Values estimated by a neural network for possibly hypothetical materials (not simulated directly).

HgCrMgK₂Se₂O₈ in R3̄m / ML-r²SCAN / theoretical density 4.81 g cm⁻³